Machine-learning estimates, not calculations

1. HfH2 (101) (I4/mmm) covered by Al (100) (Fm-3m): estimated r²SCAN+rVV10 ideal work of separation 2.21 J m-2